Rough figures, taken from calculations and perturbed at random.

For the lowest calculated energy vs. the NN pair (charge +2, separation 4.92 Å) of a complex of a silicon atom occupying a scandium lattice site and a silicon atom occupying a scandium lattice site (SiSc–SiSc) in C-type Sc2O3, approximate r2SCAN yields 0.97 eV.
The predicted lowest calculated energy vs. the NN pair (charge +2, separation 4.8 Å) for a complex of an oxygen-site vacancy and an aluminum atom occupying a scandium lattice site (VO–AlSc) in cubic Sc2O3 (Ia-3), using approximate r2SCAN, is about 0.18 eV.
For F on O's site next to Li on Zn's site in wurtzite ZnO (P63mc), the lowest calculated energy vs. the NN pair (charge 0, separation 4.57 Å) at the approximate r2SCAN level of theory is 0.54 eV.
With approximate r2SCAN, the lowest calculated energy vs. the NN pair (charge +2, separation 3.76 Å) for a complex of a fluorine atom occupying an oxygen lattice site and a fluorine atom occupying an oxygen lattice site (FO–FO) in rutile GeO2 (P42/mnm) is about 0.22 eV.
The lowest calculated energy vs. the NN pair (charge 0, separation 4.93 Å) that approximate r2SCAN assigns to a vacancy of Se next to a vacancy of Se in 2H-WSe2 (P63/mmc) is about 0.7 eV.
